Neural-network predictions:

We ran ML-r2SCAN+rVV10 on CaIn2SePo2 (Pmc21) and found that its Fermi-level density of states is 0.077 per eV per atom.
When BiRh₂La₅ (I4/mcm) is calculated with ML-DFT (r2SCAN), the Fermi-level density of states is 0.84 per eV per atom.
When FeNbS₄ (P4̄2₁c) is calculated with ML-r2SCAN+rVV10, the Fermi-level density of states is 0.191 per eV per atom.
When YSc12Al3 (P4/mmm) is calculated with ML-DFT (r2SCAN), the Fermi-level density of states is 0.86 per eV per atom.